README: all listed values are machine-learned estimates of what the stated method would give and should not be cited as calculations or measurements. Some random noise has been added.

The complex binding energy (sum of the two neutral formation energies minus that of the neutral pair) for the Al_i defect with a single Ag atom replacing Ti as its nearest neighbour in SrTiO3, according to ML-HSE06, is 6.9 eV.
For the pair binding energy (neutral charge states, negative if unbound) of the nearest-neighbour configuration of Ta at an interstitial site and C at a site normally held by N in BN (F-43m), ML-HSE06 yields 4.84 eV.
The table lists the ML-HSE06 binding energy (neutral pair relative to its separate neutral parts, positive if bound) for one Ti atom in place of a host Ca atom paired with one Br atom in place of a host F atom at nearest-neighbour distance in fluorite CaF2 as 0.37 eV.
In ML-HSE06, the defect binding energy (pair and separate parts all uncharged, positive means bound) associated with Na at a site normally held by Ti and the Li_i defect side by side in rutile TiO2 is about 3.3 eV.
Going by ML-HSE06, the association energy (energy released on pairing, with all species neutral) for Hf occupying one Ge site as a nearest neighbour of a single Bi atom replacing O in rutile GeO2 should be -0.7 eV.
For Cd on the Ge sublattice with the Na_i defect as its nearest neighbour in quartz-type GeO2, the association energy (energy released on pairing, with all species neutral) at the ML-HSE06 level of theory is 5.0 eV.
The predicted neutral binding energy (referenced to the two isolated neutral defects, positive if pairing is favoured) for a complex of the Hf interstitial and S at an interstitial site at nearest-neighbour separation in Si2N2O (Cmc21), using ML-HSE06, is 5.33 eV.
ML-HSE06 | N occupying one Te site and a single Sb atom replacing Te in adjacent positions in the CdTe (F-43m) lattice | pair binding strength (energy by which the neutral pair lies below its separate neutral constituents) | 0.4 eV
The binding energy (separated minus paired, all defects neutral) for the 1NN complex of an extra Li atom on the monolayer with an added Pd atom on top of the layer in monolayer MoTe2, according to ML-HSE06, is about 1.27 eV.
Note on the first-neighbour pair formed by a single N atom replacing O and Br substituting for O in GeO2 (P3121): defect binding energy (pair and separate parts all uncharged, positive means bound) with ML-HSE06 is about 3.70 eV.
The ML-HSE06 data give the binding energy for the Ni interstitial directly beside substitutional Mg on the W site in bulk 2H-WSe2 (remark: all defects neutral) as 1.75 eV.
